crystal  symmetry  case  method  remark  result
glassy zirconium lithium silicon hafnium oxynitride (Zr₀.₆₄Li₀.₁₉Si₀.₁₃Hf₀.₀₄O₀.₉₃N₀.₅₂₃)  -  -  ML-r2SCAN+rVV10  a learned potential made the glass  elastic modulus 133 GPa
BaNiIn₂  R3m  -  ML-r²SCAN  -  E_form -0.35 eV per atom
In0.1875Al0.6875Ga0.125As/In0.4375Al0.375Ga0.1875As0.75Sb0.25 on GaSb(001)  -  -  ML-HSE06 + SOC  this method failed a lab check  conduction band discontinuity ΔEc (positive if higher in the second layer) -0.26 eV
AgNbO₃/CaGe₀.₅Sn₀.₅O₃ heterojunction on a (001) KNbO₃ substrate  -  -  an ML model of a dielectric-dependent hybrid + SOC  this method failed a lab check  valence band discontinuity ΔEv (positive if higher in the first layer) 1.27 eV
Ag4GaSn  Imma  (001) surface  ML-r²SCAN  -  work function Φ 4.33 eV
Ta₂N(10-10)/Rb₂Se(111)  -  -  ML-r2SCAN+rVV10 with HSE06 band edges  this method failed a lab check  Schottky barrier height for electrons -0.12 eV
Mg2HfTi2C2O3  R-3m  (01-15) surface  ML-r²SCAN  -  surface energy γ 1.63 J/m²
elemental tin (Sn)  I4₁/amd  dilute Mg impurity  ML-r²SCAN  -  solution energy referenced to the solute's elemental chemical potential 0.01 eV
largely disordered CaBi on amorphous HfO2  -  -  ML-r²SCAN  a learned potential made the glass; this method failed a lab check  EWF 3.50 eV
3C-SiC(110)/AuPb₂ interface  -  -  ML-r²SCAN  -  interface energy 2.26 J/m²
Fm-3m SrF2(110) on P21/m ZrS3(001), fit 2  -  -  ML-r2SCAN+rVV10 with HSE06 band edges  -  valence band discontinuity ΔEv (positive if higher in the film) -2.01 eV
Nb₆WSn  Pm-3  -  ML-r2SCAN+rVV10  -  G-modulus 87 GPa